Learned estimates of DFT results for possibly hypothetical materials (not calculations)

According to ML-r²SCAN, the (10-12) surface of Al3NbO6 (space group P63/mmc) has a valence band maximum below the vacuum level of 4.4 eV.
According to ML-r2SCAN+rVV10, the (123̄2) facet of HgAsS₂ (space group No. 148) has a valence band maximum below the vacuum level of 5.6 eV.
At the ML-r2SCAN+rVV10 level, the (101̄) facet of K₅ScGeP₂O₁₀ (space group No. 5) shows a valence band maximum below the vacuum level of 3.9 eV.
At the ML-r²SCAN level, the (010) facet of ordered Hg₀.₇₅Zn₀.₂₅S (space group No. 31) shows a valence band maximum below the vacuum level of 5.9 eV.
According to ML-r²SCAN, the (111) facet of Nd₂CdCO₆ (space group No. 14) (remark: 4f levels left out) has a valence band maximum below the vacuum level of 5.9 eV.
At the ML-r²SCAN level, the (111) surface of Cs2KGaF6 (space group Fm-3m) shows a valence band maximum below the vacuum level of 5.9 eV.
According to ML-r²SCAN, the (011) facet of KMnTeO₆ (space group No. 74) has a valence band maximum below the vacuum level of 4.9 eV.
According to ML-r²SCAN, the (010) facet of Na₂Zn₃SiAs₄ (space group No. 21) has a valence band maximum below the vacuum level of 2.9 eV.
At the ML-r2SCAN+rVV10 level, the (110) facet of Cu₂CdO₄ (space group No. 88) shows a valence band maximum below the vacuum level of 6.3 eV.
According to ML-r2SCAN+rVV10, the (010) facet of SnF₂ (stannous fluoride) (space group No. 9) has a valence band maximum below the vacuum level of 6.0 eV.
At the ML-r2SCAN+rVV10 level, the (011̄) facet of Zr₂SnO₆ (space group No. 2) shows a valence band maximum below the vacuum level of 7.2 eV.
At the ML-r²SCAN level, the (112̄0) facet of SnPO₃ (space group No. 161) shows a valence band maximum below the vacuum level of 6.0 eV.
At the ML-r2SCAN+rVV10 level, the (201) surface of Zn2Si3O8 (space group Cmmm) shows a valence band maximum below the vacuum level of 7.1 eV.
According to ML-r2SCAN+rVV10, the (100) facet of AsZr₂O₆F·2H₂O (space group No. 12) has a valence band maximum below the vacuum level of 7.6 eV.
At the ML-r²SCAN level, the (013) facet of SrCO₃ (strontium carbonate) (space group No. 62) shows a valence band maximum below the vacuum level of 5.6 eV.
At the ML-r²SCAN level, the (001) facet of SrCaPbZr₃O₉ (space group No. 62) shows a valence band maximum below the vacuum level of 5.4 eV.